Neural-network predictions for materials that may not exist.

crystal & space group & case & method & remark & result \\
\hline
CaZn3O4 & Cm & H_{i} defect, in the growth that favours it most & ML-r²SCAN with HSE06 band edges & further charges may be stable & defect formation energy with EF halfway between the VBM and CBM -0.20 eV \\
Ba2GeSnSi2O10 & P-1 & at 300 K & ML-DFT (r2SCAN) & - & κ_lat without phonon-isotope scattering 2.86 W m-1 K-1 \\
25Al2O3·41SiO2·30.8TiO2·3.2P2O5 glass & - & - & ML-r²SCAN+rVV10 & a learned potential made the glass & density ρ 2.86 g cm⁻³ \\
AuTl/a-HfO2 gate stack & - & - & ML-DFT (r2SCAN) & a learned potential made the glass & ideal work of separation with unrelaxed surfaces 0.34 J/m^2 \\
Co2MnSe6 & C2/m & - & ML-r²SCAN+rVV10 & - & estimated energy gap 0.00 eV \\
LiZnGaSi3AsSe & R-3m & Va_{Zn} defect & ML-DD-RSH-CAM & further charges may be stable & transition level ε(0/1-) measured from the VBM 0.05 eV \\
Cu2HgSiTe4 (110)/Sr3SiO5 (101) & - & - & ML-r²SCAN+rVV10 with HSE06 band edges & - & valence band offset ΔEv (positive if lower in Sr3SiO5) 2.13 eV \\
LaMnCoC2(112) slab & I-4m2 & - & an ML model of the study of adsorption in HSE06 (starting from r²SCAN's structures) & - & adsorption energy E_ads of H at the HSE06 level -0.91 eV \\